{"compound": "K3Dy2YTe6", "space_group": "C2/m", "method": "ML-r2SCAN+rVV10", "m_h [m₀]": 0.52}
{"compound": "NbGe3", "space_group": "I4/mmm", "system": "(114) surface", "method": "ML-DFT-r2SCAN", "E_vac − E_F [eV]": 4.42}